Formula	Space group	Method	Remark	abs((N_↑ − N_↓)/(N_↑ + N_↓)) at EF [%]
Pr2Mg10Mn5Fe3N20	Pm	ML-r²SCAN	4f moments left out	23.6
Co3InB2	C2/m, #12	ML-r²SCAN	-	0.3
Mo2TaMgO8	Imm2, #44	ML-r²SCAN	-	45.7
Cu10Sn10Bi4As	P4_2/nmc, #137	ML-r2SCAN+rVV10	-	2.2